| Compound | Space group | Case | Functional | Ionization potential [eV] |
|---|---|---|---|---|
| BaY2MgO5 | Immm | (011) surface, from the bulk band edges | ML-r2SCAN+U | 3.79 |
| LiAg₂VO₄ | I4̄2m, tetragonal | (110) slab, from the bulk band edges | ML-HSE06 hybrid DFT | 6.78 |
| Al₃NbO₆ | C2/m, monoclinic | (314̄) slab, from the bulk band edges | ML-r2SCAN meta-GGA | 4.60 |
| FrRbThSe₃ | P1̄, triclinic | (011) slab, from the bulk band edges | ML-r2SCAN+rVV10 | 4.27 |
| LiCrF₇ | Pnma, orthorhombic | (010) slab, from the bulk band edges | ML-HSE06 hybrid DFT | 10.95 |
| ScWN₃ | R3c, rhombohedral | (112̄0) slab, from the bulk band edges | ML-HSE06 hybrid DFT | 6.87 |
| Ba₂ScWO₅N | I4mm, tetragonal | (110) slab, from the bulk band edges | ML-r2SCAN meta-GGA | 5.35 |
| GaBN₂ | P4̄m2, tetragonal | (001) slab, from the bulk band edges | ML-r2SCAN meta-GGA | 4.98 |
| BaCe2NpN5 | Immm | (103) surface, from the bulk band edges | ML-r2SCAN meta-GGA | 3.18 |
| RbAgPuCl₆ | Cmcm, orthorhombic | (110) slab, from the bulk band edges | ML-r2SCAN+U | 6.43 |
| Ga5C3N | P63mc | (11-20) surface, from the bulk band edges | ML-r2SCAN meta-GGA | 4.29 |
| Cs₂K₄ScTc₃F₂₄ | R3̄m, rhombohedral | (101̄1) slab, from the bulk band edges | ML-r2SCAN+rVV10 | 6.24 |
| Cs₅K₃Cl₈ | R3̄m, rhombohedral | (101̄7) slab, from the bulk band edges | ML-HSE06 hybrid DFT | 6.61 |
| CsPaO3 | C2 | (11-1) surface, from the bulk band edges | ML-r2SCAN meta-GGA | 4.74 |
| Cd₂BeSe₂S | Cmc2₁, orthorhombic | (110) slab, from the bulk band edges | ML-HSE06 hybrid DFT | 6.41 |
| Ba₂Zn₃As₂O₂ | I4/mmm, tetragonal | (101) slab, from the bulk band edges | ML-r2SCAN meta-GGA | 3.81 |